ML-r2SCAN+rVV10 with HSE06 band edges predicts that the Cu(110)–ML SnS interface (remark: this method failed a lab check) has a barrier height Φ_Bn of 0.72 eV.
ML-r2SCAN+rVV10 predicts that Sn0.56Zn0.29In0.09Zr0.06O1.67 glass (remark: a learned potential made the glass) has a material density of 6.35 g/cm^3.
ML-r2SCAN+rVV10 gives Ho2Li2Te15 (R-3m, rhombohedral) a modulus of elasticity in shear of 16.2 GPa.
an ML model of a dielectric-dependent hybrid + SOC predicts that the LaScO3–PbZrO3 heterointerface, coherently strained to (001)-oriented NdScO3 (remark: this method failed a lab check) has a hole barrier from the first layer into the second layer of -0.84 eV.
ML-DFT (r2SCAN) gives RbSbCl4 (100) (Pbcm, orthorhombic) an IP of 6.92 eV.
ML-DFT (r2SCAN) gives Cu2Mg3S4 (R-3m) a CBM effective mass of 0.30 mₑ.
ML-DFT (r2SCAN) predicts that TiSr4Au (Pmmm) has an ω_p of 1.81 eV.
ML-r2SCAN, quasi-harmonic to first order gives LuS2C2 (P4/mbm, tetragonal) a r²SCAN orientation-averaged coefficient of linear thermal expansion at 300 K of 11.1 ppm/K.
ML-DFT (r2SCAN) gives GaCd2NaTe4 (Pmn2_1, orthorhombic) an effective mass of holes of 0.75 mₑ.
an ML model of a dielectric-dependent hybrid + SOC gives the β-AlGaO3–β-Al0.75In0.5Ga0.75O3 heterointerface, coherently strained to (001)-oriented β-AlIn0.5Ga0.5O3 (remark: this method failed a lab check) a hole barrier from the first layer into the second layer of -0.15 eV.
ML-r2SCAN+rVV10 gives SiZrOx glass (Si:Zr = 55:45) (remark: a learned potential made the glass) a material density of 3.58 g/cm^3.
ML-DFT (r2SCAN) predicts that the (111) surface of ErMnCoSi2 (P4/nmm) has an electron work function of 4.10 eV.
ML-r2SCAN+rVV10 gives the In(101)/WSi2(001) interface (remark: this method failed a lab check) a work of separation of 1.74 J m⁻².
ML-DFT (r2SCAN) predicts that TaCe6O12 (R-3, rhombohedral) has a predicted bandgap of 0.00 eV.
ML-DFT (r2SCAN) gives V4Cr2SiB5C (F-43m) a ρ(300 K) of 48 μΩ-cm.
ML-DFT (r2SCAN) predicts that a film of V3B2 on c-BN(001) has an interfacial energy per unit area (γ_int) of 4.08 J m⁻².
ML-r2SCAN+rVV10 predicts that Np3TaCl10O4 (P-62m) has a modulus of elasticity in shear of 19.0 GPa.
ML-DFT (r2SCAN) predicts that LaTlO3 (Ibca, orthorhombic) has a modulus of elasticity in shear of 35.1 GPa.
ML-DFT (r2SCAN) gives GaKGe (100) (P2_13, cubic) an adsorption energy of NH3 calculated with the r²SCAN functional of -0.67 eV.
ML-r2SCAN+U predicts that Nb2MnCa2O8 (C2/c, monoclinic) has a ΔH_f of -3.04 eV per atom.
ML-r2SCAN+U predicts that W6Mo3ScY2O24 (Cm, monoclinic) has an effective mass of holes of 7.0 mₑ.
ML-r2SCAN+rVV10 predicts that B0.38Sb0.35Te0.27 glass (remark: a learned potential made the glass) has a tensile modulus of 43.4 GPa.
ML-DFT (r2SCAN) gives a neutral O vacancy defect in La2Ca5O8 (Immm, orthorhombic) (O-rich) an E_form of 6.71 eV.
ML-DFT (r2SCAN) gives the (30-31) surface of Pd5Cu7 (P6/mmm) an energy of fluorine adsorption with the regularized-restored SCAN (r²SCAN) functional of -0.35 eV.
ML-DFT (r2SCAN) predicts that MoZr2Hf2C5 (C2/m, monoclinic) has an ω_p of 3.29 eV.
ML-r2SCAN+rVV10 gives Si0.52Se0.48 glass (remark: a learned potential made the glass) a material density of 3.20 g/cm^3.
ML-DFT (r2SCAN) predicts that silicon bismuth boron oxynitride glass (Si0.84Bi0.1B0.06O1.444N0.317) (remark: a learned potential made the glass) has a static relative permittivity of 5.60.
ML-r2SCAN+rVV10 gives amorphous Ge40Sb17Se16Te27 (remark: a learned potential made the glass) a material density of 5.42 g/cm^3.
ML-r2SCAN with hybrid band edges gives the Tb0.9Si0.1O1.55/Si3Ge insulator-semiconductor interface (remark: a learned potential made the glass; this method failed a lab check; 4f levels left out) a conduction-edge offset (insulator relative to the semiconductor) of 2.01 eV.
ML-hybrid DFT (HSE06) gives MoZnPb2O6 (10-11) (R3, rhombohedral) (from the bulk band edges) an IP of 6.28 eV.
ML-DFT (r2SCAN) predicts that the interface between largely disordered Al3Zr and HfO2, with 7 O/nm² at the interface (remark: a learned potential made the glass) has an unrelaxed W_ad of 3.14 J m⁻².
ML-r2SCAN+rVV10 with HSE06 band edges gives monolayer SnSe on TaSe2 (remark: this method failed a lab check) a barrier height Φ_Bn of 1.57 eV.